- B2Fe6ScSi3Ti3 [P-3m1]: ML-r2SCAN plasma frequency 1.73 eV
- Mn2VS4 [P21/m]: ML-r²SCAN+rVV10 plasma frequency 1.15 eV
- La2Co4SnSi3 [P-4m2]: ML-r2SCAN plasma frequency 2.55 eV
- Al7Sn7Pt6 [Pmn21]: ML-r2SCAN plasma frequency 3.90 eV
- As5Au5CuNbNi [P3m1]: ML-r2SCAN plasma frequency 3.49 eV
- AlIn2LaPt [Imm2]: ML-r2SCAN plasma frequency 4.67 eV
- Fe7Mo2Nb9V3 [P-1]: ML-r2SCAN plasma frequency 2.72 eV
- Co5Ta6 [Cmmm]: ML-r2SCAN plasma frequency 2.70 eV